# Surrogate-model predictions for real and hypothetical materials

We ran ML-r²SCAN on a (110) slab of BaMg4Sn2 [P42/mnm, no. 136] and found that its surface energy is 0.67 J/m2.
When a (11-20) slab of AlB6As3Pt2 [P-62m, no. 189] is calculated with ML-r²SCAN, the surface energy is 1.10 J/m2.
When the (100) surface of Ag12Sn6Pd4Au3 [Amm2] is calculated with ML-r²SCAN, the surface energy is 0.79 J/m2.
We ran ML-r²SCAN on the (111) surface of Sr2LaFe2O7 [I4/mmm] and found that its surface energy is 1.15 J/m2.
We ran ML-r2SCAN+rVV10 on a (010) slab of Pt3CuAg5 [Cmcm, no. 63] and found that its surface energy is 1.53 J/m2.
We ran ML-r2SCAN+rVV10 on a (101) slab of CdNiBr4 [P-42m, no. 111] and found that its surface energy is 0.28 J/m2.
We ran ML-r2SCAN+rVV10 on the (101) surface of CdLi2GeTeSe3 [Immm] and found that its surface energy is 0.40 J/m2.
When the (0001) surface of Ru2ZnO [P-6m2] is calculated with ML-r²SCAN, the surface energy is 0.80 J/m2.
We ran ML-r2SCAN+D4 on a (311) slab of Co2AuS4 [Fd-3m, no. 227] and found that its surface energy is 0.90 J/m2.
When a (112) slab of InGa2Te [P4/mmm, no. 123] is calculated with ML-r2SCAN+rVV10, the surface energy is 0.37 J/m2.
We ran ML-r²SCAN on a (11-20) slab of YCu8In3 [R3m, no. 160] and found that its surface energy is 1.39 J/m2.
We ran ML-r²SCAN on a (111) slab of HfMnGa [Pmm2, no. 25] and found that its surface energy is 1.90 J/m2.